Learned estimates of DFT results for materials that may not exist

compound	symmetry	case	functional	remark	result
MgAl$_2$GeN$_4$	I$\bar{4}$2m, #121	point defect $\mathrm{Mg_{Al}}$	ML-HSE06 hybrid DFT	further charges may be stable	transition level above valence band (0/-1) 0.71 eV
CoRuInGe	F$\bar{4}$3m, #216	-	ML-r2SCAN meta-GGA	-	plasma frequency 4.09 eV